Within ML-DFT (r2SCAN), the InGaP2(001)–VSb2 interface is found to have a γ_int of 0.7 J/m².
the InAs(110)–Ni3Si interface was studied in ML-DFT (r2SCAN), where its γ_int equals 1.3 J/m².
the GaN(0001)–YRh2 interface was studied in ML-DFT (r2SCAN), where its γ_int equals 1.0 J/m².
the InP(001)–LaPb3 interface was studied in ML-DFT (r2SCAN), where its γ_int equals -0.1 J/m².